Predictions of a model fitted to DFT for real and hypothetical materials.

* (211) Mn2Al3Ga4Ni surface [Pn-3m]: ML-r²SCAN surface energy 1.3 J/m²
* amorphous Ge25Sb28Te24Se23: ML-r²SCAN+rVV10 (remark: a learned potential made the glass) density 5.4 g/cm³